Surrogate-model predictions

Pm-3m YbPd(111) on Fddd RuAl2(001) by ML-estimated r2SCAN+rVV10 (remark: this method failed a lab check: work of separation) -> work of separation 3.1 J/m²
Cu3Au(111) deposited on BeO(10-10) by ML-estimated r2SCAN+rVV10 (remark: this method failed a lab check: work of separation) -> work of separation 1.1 J/m²
K3Sb(0001) deposited on CaMg2Sb2(0001) by ML-estimated r2SCAN+rVV10 -> work of separation 0.5 J/m²
NbSe2(0001) deposited on YGa2(0001) by ML-estimated r2SCAN+rVV10 -> work of separation 2.7 J/m²
Ni2Si(100) deposited on TaN(10-11) [P-6m2] by ML-estimated r2SCAN+rVV10 -> work of separation 4.5 J/m²
R-3m HgIn(01-12) on Pnma SrH2(100) by ML-estimated r2SCAN+rVV10 (remark: this method failed a lab check: work of separation) -> work of separation 0.8 J/m²
P213 PdGa(100) on I4/mcm Ni2B(101) by ML-estimated r2SCAN+rVV10 -> work of separation 3.2 J/m²
TmTl(110) deposited on ScSi(010) by ML-estimated r2SCAN+rVV10 -> work of separation 1.8 J/m²
Nb3Pt(110) deposited on Sr2B2O5(101) by ML-estimated r2SCAN+rVV10 (remark: this method failed a lab check: work of separation) -> work of separation 1.9 J/m²
C2/m Pt3Si(11-1) on Pm-3m SrTiO3(100) by ML-estimated r2SCAN+rVV10 (remark: this method failed a lab check: work of separation) -> work of separation 1.5 J/m²
TaIr3(100) deposited on BeSe(110) by ML-estimated r2SCAN+rVV10 (remark: this method failed a lab check: work of separation) -> work of separation 2.1 J/m²
BiTi8O7(010) deposited on TaIrTe4(001) by ML-estimated r2SCAN+rVV10 -> work of separation 0.8 J/m²
NaYS2(10-11) deposited on Nd2O3(01-11) by ML-estimated r2SCAN+rVV10 -> work of separation 1.1 J/m²
Hf5Ge3(0001) deposited on cubic CdS(111)B by ML-estimated r2SCAN+rVV10 (remark: this method failed a lab check: work of separation) -> work of separation 2.7 J/m²
orthorhombic perovskite-type LaGaO3(010)/Rh(001) interface by ML-estimated r2SCAN+rVV10 (remark: this method failed a lab check: a work of adhesion's change between two substrates) -> work of separation 2.4 J/m²
BaSe3(100) deposited on BaTiF6(10-10) by ML-estimated r2SCAN+rVV10 -> work of separation 0.4 J/m²
ilmenite-type ZnTiO3(10−14)/Ti(0001) interface by ML-estimated r2SCAN+rVV10 (remark: this method failed a lab check: a work of adhesion's change between two substrates) -> work of separation 3.5 J/m²
Fd-3m ZrW2(110) on Fm-3m ScB12(110) by ML-estimated r2SCAN+rVV10 -> work of separation 6.7 J/m²
Fe3Si(100) deposited on PtSn(10-11) by ML-estimated r2SCAN+rVV10 -> work of separation 3.6 J/m²
Ir(001) on WO2(111) (tugarinovite structure) by ML-estimated r2SCAN+rVV10 (remark: this method has passed no lab check, and failed one on pairs that react) -> work of separation 2.5 J/m²
YGe(010) deposited on tetragonal GeO2(100) by ML-estimated r2SCAN+rVV10 (remark: this method failed a lab check: work of separation) -> work of separation 2.4 J/m²
GeSe(100) deposited on ZnSb2O6(100) by ML-estimated r2SCAN+rVV10 -> work of separation 0.5 J/m²
Pb(110) deposited on CuAl(11-2) by ML-estimated r2SCAN+rVV10 -> work of separation 1.7 J/m²
R-3c CaCO3(10-14) on Immm Na2PtO2(011) by ML-estimated r2SCAN+rVV10 -> work of separation 0.8 J/m²
In(001) deposited on MgAu(111) by ML-estimated r2SCAN+rVV10 -> work of separation 1.6 J/m²
P63/mmc Ti3Al(0001) on P63/mmc AgCoO2(0001) by ML-estimated r2SCAN+rVV10 (remark: this method failed a lab check: work of separation) -> work of separation 2.8 J/m²
anti-CdI2-type Nb2C(0001)/Au(001) interface by ML-estimated r2SCAN+rVV10 (remark: this method has passed no lab check, and failed one on pairs that react) -> work of separation 4.2 J/m²
YSi(111) deposited on AgGaSe2(110) by ML-estimated r2SCAN+rVV10 (remark: this method failed a lab check: work of separation) -> work of separation 1.4 J/m²
YPt2(111) deposited on NbIr(110) by ML-estimated r2SCAN+rVV10 -> work of separation 4.2 J/m²
Fm-3m Li2Se(110) on Immm RbO(011) by ML-estimated r2SCAN+rVV10 -> work of separation 0.2 J/m²
Fd-3m YIr2(111) on Pm-3m LaZn(100) by ML-estimated r2SCAN+rVV10 -> work of separation 3.4 J/m²
AlB2-type YSi2(11-20) deposited on Te2O5(10-1) by ML-estimated r2SCAN+rVV10 (remark: this method failed a lab check: work of separation) -> work of separation 2.8 J/m²